Neural-network predictions for possibly hypothetical materials (not calculations):

- orthorhombic CsSm2AgSe4 in Cmcm, T/K = 300: ML-r2SCAN+rVV10 κL (isotopically pure) 1.64 W/(m K)
- orthorhombic La2PbS5 in Pbam, temperature: 300: ML-DFT-r2SCAN isotopically pure average lattice thermal conductivity at 300 K (r2SCAN, BTE) 1.80 W/(m K)
- monoclinic SnMnO3 in C2/c, T/K = 300: ML-DFT-r2SCAN κL (isotopically pure) 7.5 W/(m K)
- trigonal NdBi12ClO11F16 in P-31c, T/K = 300: ML-DFT-r2SCAN κL (isotopically pure) 1.32 W/(m K)
- monoclinic Nd4MnB4O11F4 in P21, T/K = 300: ML-DFT-r2SCAN κL (isotopically pure) 1.78 W/(m K)
- orthorhombic CaGa2C2 in Pnnm, T/K = 300: ML-DFT-r2SCAN κL (isotopically pure) 13.1 W/(m K)
- Sr2ZrO4 in Cmc21: ML-DFT-r2SCAN isotopically pure average lattice thermal conductivity at 300 K (r2SCAN, BTE) 3.00 W/(m K)
- rhombohedral ZnMn3O7 in R-3, T/K = 300: ML-r2SCAN+U κL (isotopically pure) 28.3 W/(m K)
- triclinic CsLa2AgS4 in P-1: ML-r2SCAN+rVV10 isotopically pure average lattice thermal conductivity at 300 K (r2SCAN, BTE) 1.22 W/(m K)
- orthorhombic Mn5Cr12Ga4Co3S32 in Imm2, T/K = 300: ML-r2SCAN+rVV10 κL (isotopically pure) 11.6 W/(m K)
- triclinic CaMgP8 in P-1, T/K = 300: ML-r2SCAN+rVV10 κL (isotopically pure) 2.81 W/(m K)
- orthorhombic AgZn2InS4 in Pmn21, temperature: 300: ML-DFT-r2SCAN isotopically pure average lattice thermal conductivity at 300 K (r2SCAN, BTE) 3.7 W/(m K)
- orthorhombic CsGe2As3 in Cmc21: ML-DFT-r2SCAN isotopically pure average lattice thermal conductivity at 300 K (r2SCAN, BTE) 2.17 W/(m K)
- tetragonal Cs2BaTa2O7 in I4/mmm: ML-DFT-r2SCAN isotopically pure average lattice thermal conductivity at 300 K (r2SCAN, BTE) 4.6 W/(m K)
- SrNiP2O7 in P-1, at 300 K: ML-r2SCAN+U κL (isotopically pure) 2.31 W/(m K)
- hexagonal Ce3CuAsS7 in P63, T/K = 300: ML-DFT-r2SCAN κL (isotopically pure) 1.65 W/(m K)